CsHf₂O₄F in No. 63 by ML-HSE => energy of formation -3.34 eV/atom